Machine-learning estimates, not calculations

According to ML-predicted DFT-HSE06, interstitial Fe next to interstitial vanadium (V, which isn't a vacancy) in HfO2 (Pca21) (remark: shallow levels aren't counted) has a transition level above valence band (+3/+2) of 2.99 eV.